These calculated values have been blurred a little, so none is exact.

Our approximate r2SCAN+rVV10 with HSE06 band edges estimate of the band offset VBM(ZrS3) − VBM(MgAl2S4) for MgAl2S4/ZrS3 bilayer (remark: this method failed a lab check: barrier for holes) is about -0.7 eV.
If approximate r2SCAN+rVV10 with HSE06 band edges is used for PtSTe/WTe2 bilayer (remark: this method failed a lab check: barrier for holes), the resulting band offset VBM(WTe2) − VBM(PtSTe) is about 0.03 eV.
Q: What is the approximate r2SCAN+rVV10 with HSE06 band edges band offset VBM(ZrNI) − VBM(InSe) for InSe/ZrNI bilayer (remark: this method failed a lab check: barrier for holes)? A: 1.08 eV.
Density functional theory with approximate r2SCAN+rVV10 with HSE06 band edges puts the band offset VBM(MoTeS) − VBM(CH) for CH/MoTeS bilayer (remark: unreliable, as it has next to no gap; this method failed a lab check: barrier for holes) at -1.11 eV.
Result for Sb2Te3/WSSe bilayer (remark: this method failed a lab check: barrier for holes), approximate r2SCAN+rVV10 with HSE06 band edges level, band offset VBM(WSSe) − VBM(Sb2Te3): -0.18 eV.
For WTeS/MoSTe bilayer (remark: this method failed a lab check: barrier for holes), the band offset VBM(MoSTe) − VBM(WTeS) expected from approximate r2SCAN+rVV10 with HSE06 band edges is 1.4 eV.
For a system consisting of GeBi2Te4 on phosphorene (remark: this method failed a lab check: barrier for holes), the approximate r2SCAN+rVV10 with HSE06 band edges band offset VBM(phosphorene) − VBM(GeBi2Te4) is -0.10 eV.
The approximate r2SCAN+rVV10 with HSE06 band edges value of the band offset VBM(HfSeS) − VBM(Mo0.25W0.75S2) for Mo0.25W0.75S2 on HfSeS (remark: this method failed a lab check: barrier for holes) is -0.2 eV.
Q: What is the approximate r2SCAN+rVV10 with HSE06 band edges band offset VBM(GaTe) − VBM(WSi2N4) for WSi2N4 on GaTe (remark: this method failed a lab check: barrier for holes)? A: 0.24 eV.
If approximate r2SCAN+rVV10 with HSE06 band edges is used for MoxW1−xS2 (x = 0.75)/ZrSSe bilayer (remark: this method failed a lab check: barrier for holes), the resulting band offset VBM(ZrSSe) − VBM(Mo0.75W0.25S2) is 0.2 eV.
Our approximate r2SCAN+rVV10 with HSE06 band edges estimate of the band offset VBM(PtSeS) − VBM(ZrSSe) for ZrSSe on PtSeS (remark: this method failed a lab check: barrier for holes) is about -0.6 eV.
For GaSe/Bi2Te3 bilayer (remark: this method failed a lab check: barrier for holes), the approximate r2SCAN+rVV10 with HSE06 band edges band offset VBM(Bi2Te3) − VBM(GaSe) is 0.96 eV.
